Machine-learning estimates, not calculations

[ML-predicted r2SCAN+rVV10] β-Mo₂N(001)/antiperovskite Ti₃AlC(111) junction: work of separation = 4.06 J m⁻²
[ML-predicted r2SCAN+rVV10] monoclinic InTaO₄(111̄)/monoclinic TaON(111) junction: work of separation = 2.6 J m⁻²